Surrogate-model predictions

Mo in place of one Y atom next to Zn replacing an Y atom in cubic Y2O3 [Ia-3] was studied in ML-estimated HSE06 (remark: shallow levels aren't counted), where its ε(+2/+1) referenced to the valence band edge equals 2.17 eV.
An O atom at an interstitial site beside a Cr atom at an interstitial site in alpha-Al2O3 [R-3c] was studied in estimated HSE06 (remark: shallow levels aren't counted), where its (+1/0) level measured from the valence band maximum equals 3.51 eV.
Within ML-predicted HSE06, one Nb atom in place of a host Sc atom as a nearest neighbour of interstitial Ni in bixbyite Sc2O3 (remark: shallow levels aren't counted) is found to have a transition level below conduction band (0/-1) of 0.41 eV.
Within ML-HSE06, interstitial Co in the first coordination shell of Sc at a site normally held by Mg in rock-salt MgO (remark: shallow levels aren't counted) is found to have a +1/0 charge-state transition energy above the VBM of 5.38 eV.
Within estimated HSE06, interstitial Na paired with an extra C atom between lattice sites at nearest-neighbour distance in 4H-SiC is found to have a pair binding energy at total charge +1 of 0.61 eV.
Within surrogate HSE06, Ge on Zr's site next to Mo on Zr's site in monoclinic ZrO2 (remark: shallow levels aren't counted) is found to have a transition level below conduction band (0/-2) of 1.49 eV.
The 1NN complex of Fe at an interstitial site with one Ga atom in place of a host Si atom in zinc-blende SiGe (an ordered alloy) was studied in surrogate HSE06 (remark: shallow levels aren't counted), where its thermodynamic charge transition level (+1/0) from the valence band equals 0.02 eV.
Within ML-estimated HSE06, Ag substituting for Zn next to Lu on the Zn site in wurtzite ZnO is found to have a charge-neutral pair binding energy of 1.95 eV.